# Predictions of a model fitted to DFT for possibly hypothetical materials (not simulated directly)

* amorphous Hf68La18P14 oxide: ML-r2SCAN+rVV10 (remark: a learned potential made the glass) per-atom formation energy -3.6 eV/atom
* cubic titanium nitride (100)/monoclinic lanthanum oxyorthosilicate (010) interface, lattice match 2: ML-r2SCAN+rVV10 with HSE06 band edges (remark: this method failed a lab check) n-SBH 1.6 eV
* film of rhombohedral bismuth selenide (0001) on cubic strontium fluoride (110): ML-r2SCAN+rVV10 with HSE06 band edges valence-band offset (Bi2Se3 minus SrF2) 2.9 eV
* (001) Mg5GaAs surface (P4/mmm, tetragonal): an ML model of the study of adsorption in HSE06+D4 (starting from r2SCAN+rVV10's structures) ΔE_O* (HSE06+D4) -1.7 eV